Machine-learning estimates, not calculations

{"formula": "4H-SiC", "sg": "P63mc", "case": "Al on the C site neighboring Bi on the C site", "xc": "estimated HSE06 hybrid DFT", "E_b ((Al(C)-Bi(C))^0 formed from Al(C)^- + Bi(C)^+, positive = bound) [eV]": 0.66}
{"formula": "cubic Sc2O3", "case": "Li on the Sc site neighboring a Na interstitial defect", "xc": "surrogate HSE06 hybrid DFT", "E_b (E_F at the CBM, positive = bound) [eV]": 0.96}
{"formula": "monoclinic HfO2", "sg": "P21/c", "case": "Hf vacancy neighboring a Cu interstitial defect", "xc": "ML-estimated HSE06 hybrid DFT", "remark": "shallow levels aren't counted", "trap level E_t − E_v (+/-) [eV]": 1.42}
{"formula": "rhombohedral LaAlO3", "sg": "R-3c", "case": "P on the O site neighboring a F interstitial defect", "xc": "surrogate HSE06 hybrid DFT", "remark": "shallow levels aren't counted", "trap level E_t − E_v (4+/2+) [eV]": 1.65}
{"formula": "α-Al2O3", "sg": "R-3c", "case": "Ga on the Al site neighboring Re on the Al site", "xc": "ML-predicted HSE06 hybrid DFT", "remark": "shallow levels aren't counted", "trap level E_t − E_v (3-/4-) [eV]": 8.1}
{"formula": "β-Si3N4", "sg": "P63/m", "case": "Ge on Si's site next to interstitial K", "xc": "surrogate HSE06 hybrid DFT", "remark": "shallow levels aren't counted", "trap level E_t − E_v (-/3-) [eV]": 5.77}
{"formula": "HfZrO4", "sg": "Pc", "case": "Cu migration by the interstitial mechanism, ordered ferroelectric, charge +2", "xc": "ML-estimated HSE06 hybrid DFT", "migration barrier [eV]": 1.75}
{"formula": "Si2N2O", "sg": "Cmc21", "case": "Na on Si's site next to interstitial Co", "xc": "ML-predicted HSE06 hybrid DFT", "remark": "shallow levels aren't counted", "trap level E_t − E_v (-/2-) [eV]": 2.81}
{"formula": "GaAs", "case": "vacancy-assisted diffusion of substitutional Cl on As sites, +3 charge state", "xc": "ML-HSE06 hybrid DFT", "migration barrier [eV]": 2.34}
{"formula": "low quartz (SiO2)", "case": "As on the Si site neighboring a Li interstitial defect", "xc": "estimated HSE06 hybrid DFT", "remark": "shallow levels aren't counted", "trap level E_t − E_v (+/0) [eV]": 2.85}
{"formula": "GaN", "case": "Se on the N site neighboring W on the Ga site", "xc": "estimated HSE06 hybrid DFT", "remark": "shallow levels aren't counted", "trap level E_t − E_v (4+/3+) [eV]": 0.63}
{"formula": "tetragonal SrTiO3", "sg": "I4/mcm", "case": "Li on Sr's site next to Nb on Ti's site", "xc": "ML-HSE06 hybrid DFT", "remark": "shallow levels aren't counted", "trap level E_t − E_v (2+/0) [eV]": 0.36}
{"formula": "Cu2O", "sg": "Pn-3m", "case": "Ga on the Cu site neighboring K on the Cu site", "xc": "surrogate HSE06 hybrid DFT", "E_b (E_F at the CBM, positive = bound) [eV]": 0.06}
{"formula": "monoclinic Ga2O3", "case": "Hf on the Ga site neighboring a F interstitial defect", "xc": "ML-estimated HSE06 hybrid DFT", "E_b ((Hf(Ga)-F(i))^+ formed from Hf(Ga)^+ + F(i)^0, positive = bound) [eV]": 0.42}
{"formula": "InGaZnO4", "sg": "P2/m", "case": "Nb on the Ga site neighboring the In vacancy, an ordered alloy", "xc": "ML-HSE06 hybrid DFT", "remark": "shallow levels aren't counted", "acceptor ionization energy (0/-) [eV]": 1.03}
{"formula": "rock salt ZrN", "case": "vacancy-assisted diffusion of substitutional K on Zr sites", "xc": "surrogate r2SCAN meta-GGA", "migration barrier [eV]": 3.46}
{"formula": "zinc-blende GaP", "sg": "F-43m", "case": "interstitial C next to interstitial Co", "xc": "surrogate HSE06 hybrid DFT", "remark": "shallow levels aren't counted", "trap level E_t − E_v (+/0) [eV]": 0.97}
{"formula": "bixbyite In2O3", "case": "Co interstitial defect neighboring a Cr interstitial defect", "xc": "surrogate HSE06 hybrid DFT", "E_b ((Co(i)-Cr(i))^4+ formed from Co(i)^2+ + Cr(i)^2+, positive = bound) [eV]": -1.14}
{"formula": "HfSiO4", "sg": "I41/amd", "case": "F on the O site neighboring Sn on the Si site", "xc": "ML-HSE06 hybrid DFT", "E_b (neutral defects, positive = bound) [eV]": 1.51}
{"formula": "rhombohedral YOF", "case": "interstitial vanadium diffusion, +2 charge state", "xc": "ML-estimated r2SCAN meta-GGA", "migration barrier [eV]": 2.11}
{"formula": "rock salt TaC", "case": "vacancy-assisted diffusion of substitutional Mn on C sites", "xc": "estimated r2SCAN meta-GGA", "migration barrier [eV]": 4.31}
{"formula": "Si", "case": "Mn at a substitutional site neighboring a Mn interstitial defect", "xc": "ML-estimated HSE06 hybrid DFT", "remark": "shallow levels aren't counted", "trap level E_t − E_v (+/0) [eV]": 0.79}
{"formula": "zinc blende ZnS", "sg": "F-43m", "case": "N on the S site neighboring a Mn interstitial defect", "xc": "estimated HSE06 hybrid DFT", "E_b (E_F at midgap, positive = bound) [eV]": 1.21}
{"formula": "rutile (TiO2)", "case": "C on the Ti site neighboring N on the O site", "xc": "ML-estimated HSE06 hybrid DFT", "remark": "shallow levels aren't counted", "trap level E_t − E_v (5+/4+) [eV]": 1.6}
{"formula": "BN", "sg": "F-43m", "case": "Ge on the B site neighboring Ni on the B site", "xc": "estimated HSE06 hybrid DFT", "remark": "shallow levels aren't counted", "trap level E_t − E_v (+/0) [eV]": 1.08}
{"formula": "cubic Y2O3", "sg": "Ia-3", "case": "W on the Y site neighboring a Na interstitial defect", "xc": "ML-predicted HSE06 hybrid DFT", "E_b ((W(Y)-Na(i))^- formed from W(Y)^2- + Na(i)^+, positive = bound) [eV]": 1.2}
{"formula": "AlN", "case": "Cd on the Al site neighboring Zn on the Al site", "xc": "ML-HSE06 hybrid DFT", "E_b ((Cd(Al)-Zn(Al))^- formed from Cd(Al)^0 + Zn(Al)^-, positive = bound) [eV]": 0.27}
{"formula": "alpha-SnO", "case": "N on the O site neighboring Sr on the Sn site", "xc": "ML-predicted HSE06 hybrid DFT", "remark": "shallow levels aren't counted", "acceptor ionization energy (0/-) [eV]": 0.32}
{"formula": "hexagonal La2O3", "case": "vacancy-assisted diffusion of substitutional Na on La sites, -5 charge state", "xc": "ML-estimated HSE06 hybrid DFT", "migration barrier [eV]": 1.57}
{"formula": "AlAs", "case": "Cu on the Al site neighboring a H interstitial defect", "xc": "ML-HSE06 hybrid DFT", "E_b (neutral defects, positive = bound) [eV]": 2.2}
{"formula": "zinc blende SiGe", "case": "N on the Ge site neighboring a Na interstitial defect, an ordered alloy", "xc": "ML-HSE06 hybrid DFT", "E_b ((N(Ge)-Na(i))^+ formed from N(Ge)^0 + Na(i)^+, positive = bound) [eV]": 0.3}
{"formula": "Al", "case": "vacancy-assisted diffusion of substitutional N on Al sites", "xc": "ML-r2SCAN meta-GGA", "migration barrier [eV]": 1.43}